Calculated results with some random noise added

crystal & symmetry & case & method & transition level ε(-/0) measured from the VBM [eV] \\
\hline
monoclinic hafnium oxide & P2$_{1}$/c & complex of a Si atom occupying a Hf lattice site and a W atom occupying a Hf lattice site (Si$_{Hf}$–W$_{Hf}$) & approximate HSE06 & 4.84 \\